Formula & Symmetry & Theory & Minimum reflectance of the dip [%] \\
\hline
Pt2Y3Zn4 & #12 & ML-r2SCAN meta-GGA & 36 \\